Machine-learning estimates, not calculations

formula	space group	system	theory	result
tetragonal ZrO2	-	Ti_Zr–V_Zr complex, q = -4	estimated HSE06	long-range migration barrier 2.92 eV
GaN	P63mc	Ti migration by the interstitial mechanism, wurtzite, charge +1	estimated HSE06	rate-limiting migration barrier 1.91 eV